A fitted model's guesses for real and hypothetical materials:

Q: What does ML-r2SCAN+rVV10 give for a (110)-oriented surface of Si4GeS2Te (#121)?
A: The surface energy per unit area is 0.59 J/m2.

Q: What does ML-r2SCAN meta-GGA give for Sr2YBiO6 (#146) (evaluated at temperature T = 300 K)?
A: The κL (isotopically pure) is 4.1 W/(m·K).

Task: estimate the ML-r2SCAN+rVV10 with HSE06 band edges result for Ag(111) on SiC(11−20) (4H structure).
Answer: ΦBn 1.53 eV

Q: What does ML-r2SCAN+rVV10 with HSE06 band edges give for CuBS2 (101) (I-42d) covered by ScPt3 (100) (Pm-3m) (remark: this method failed a lab check)?
A: The ΦBn is 1.64 eV.

Q: What does ML-r2SCAN+rVV10 give for a stack of two MnAlBr4 monolayers (remark: this method failed a lab check)?
A: The energy per unit area required to separate the layers is 0.175 J/m2.

Task: estimate the ML-r2SCAN+rVV10 result for SrAg2Se2 (I41/amd).
Answer: me* 0.35 mₑ

Q: What does ML-RPBE give for a (010)-oriented surface of La2Ni4LiGe3 (#31)?
A: The RPBE adsorption energy of CO is -1.64 eV.

Q: What does ML-r2SCAN meta-GGA give for a (001)-oriented surface of CaYMnFeC4 (#25)?
A: The workfunction is 2.10 eV.

Q: What does ML-r2SCAN meta-GGA give for Rb3Ta(O2)4 (rubidium tetraperoxotantalate) (#121)?
A: The predicted bandgap is 3.93 eV.

Q: What does ML-r2SCAN+rVV10 give for a-ZnGaAlOx (Zn:Ga:Al = 60:23:17) (remark: a learned potential made the glass)?
A: The density (d) is 4.94 g/cm3.

Q: What does ML-r2SCAN meta-GGA give for the (100) surface of Ti5Te4 (I4/m)?
A: The workfunction is 3.81 eV.

Task: estimate the ML-r2SCAN+rVV10 result for a (011)-oriented surface of Ba2CaSb2 (#14) (from the bulk band edges).
Answer: ionization potential 3.37 eV